Surrogate-model predictions

We ran estimated HSE06 on a copper atom at an interstitial site beside the boron vacancy in cubic BN (remark: shallow levels aren't counted) and found that its 0/-1 level relative to the VBM is 2.23 eV.

We ran surrogate HSE06 on P on Hf's site next to S on O's site in baddeleyite-type HfO2 (remark: shallow levels aren't counted) and found that its ε(+3/+1) above the valence band maximum is 1.83 eV.